1. K3Na7Mg2Zn8P10 in P1, (100) surface: ML-DFT-r2SCAN valence band maximum below the vacuum level 2.89 eV
2. glassy Te56Ta22Se17P5: ML-r2SCAN with HSE06's shift (remark: a learned potential made the glass; this method failed a lab check) predicted Eg (Tauc) 1.09 eV
3. LiCu2Ga4 in P4/mmm: ML-DFT-r2SCAN predicted band gap 0.00 eV
4. olivine magnesium orthogermanate, point defect Na(Mg): an ML model of the study of a defect (r2SCAN, against HSE06's band edges, with one trapped carrier's self-interaction removed) (remark: further charges may be stable) defect formation energy for a midgap Fermi level, minimized over the allowed atomic chemical potentials 0.84 eV
5. Pd4LiO5 in Pmmm, No. 47, O vacancy migration, path: the easiest: ML-r2SCAN on a learned potential's paths E_mig 1.61 eV
6. ZnMg3Si2Te6Se2 in P-42m, No. 111: ML-r2SCAN+rVV10 shear modulus 15.2 GPa
7. elemental bismuth in R-3m, No. 166, dilute Sn impurity: ML-r2SCAN+rVV10 E_sol relative to the pure solute element 0.24 eV
8. Ni2Ge3O8 in P4_332, No. 212: ML-evGW0 predicted band gap 4.46 eV
9. AlP0.4375As0.5625/GaAs heterojunction (substrate: In0.8125Al0.1875As(001)): ML-HSE06 with spin–orbit coupling (remark: this method failed a lab check) conduction-band offset (second layer minus the first layer) -0.26 eV
10. NbO on CdTe(110): ML-r2SCAN with HSE06 band edges (remark: this method failed a lab check) n-type barrier height 0.21 eV
11. PdSe5 in P2/m, No. 10: ML-r2SCAN+rVV10 bulk modulus B0 36.7 GPa
12. Rh3RuGa3V5Nb3 in P-62m, No. 189: ML-DFT-r2SCAN shear modulus 86 GPa